# Estimates from a network trained on simulations for known or invented materials (not simulated directly)

* CaSrS2 in Pna21, P on S's site: an ML model of the study of a defect (r2SCAN+rVV10, against HSE06's band edges) (remark: further charges may be stable) mid-gap defect formation energy in the most favourable chemical-potential limit 1.22 eV
* HfMgF$_6$ in Fm$\bar{3}$m, cubic, magnesium self-interstitial, in the growth that favours it most: ML-r2SCAN with HSE06 band edges (remark: further charges may be stable) formation energy with the Fermi level at midgap -1.64 eV